Surrogate-model predictions

Crystal & Symmetry & Case & Functional & Result \\
\hline
zinc-blende Si$_{0.5}$Ge$_{0.5}$ & - & nearest-neighbor Sn$_\text{Si}$–O$_\text{i}$ pair, an ordered alloy & surrogate HSE06 & binding energy (positive if they attract) (between neutral defects) -0.04 eV \\
baddeleyite-type hafnium dioxide & - & nearest-neighbor W$_\text{Hf}$–Mn$_\text{i}$ pair & estimated HSE06 & binding energy (positive if they attract) (between neutral defects) 0.54 eV \\
hexagonal gallium(III) nitride & - & nearest-neighbor La$_\text{Ga}$–P$_\text{N}$ pair & ML-estimated HSE06 & binding energy (positive if they attract) (La_Ga(0) + P_N(0) → La_Ga–P_N(0)) -0.38 eV \\
zinc-blende gallium(III) phosphide & - & nearest-neighbor Sr$_\text{Ga}$–N$_\text{i}$ pair & ML-HSE06 & binding energy (positive if they attract) (Sr_Ga(-1) + N_i(0) → Sr_Ga–N_i(-1)) 0.36 eV \\
C (carbon) & #227 & nearest-neighbor C$_\text{i}$–F$_\text{i}$ pair & ML-HSE06 & binding energy (positive if they attract) (C_i(-1) + F_i(-1) → C_i–F_i(-2)) 0.7 eV \\
beta-Ga2O3 & C2/m & Fe on Ga's site next to interstitial Be & surrogate HSE06 & binding energy (positive if they attract) (Fe_Ga(-1) + Be_i(+2) → Fe_Ga–Be_i(+1)) 1.34 eV \\
m-zirconium oxide & - & nearest-neighbor C$_\text{Zr}$–Ti$_\text{Zr}$ pair & ML-predicted HSE06 & binding energy (positive if they attract) (C_Zr(+3) + Ti_Zr(+1) → C_Zr–Ti_Zr(+4)) 0.3 eV \\
4H-silicon carbide & #186 & nearest-neighbor P$_\text{C}$–Va$_\text{C}$ pair & surrogate HSE06 & binding energy (positive if they attract) (P_C(+1) + v_C(+2) → P_C–v_C(+3)) -0.5 eV \\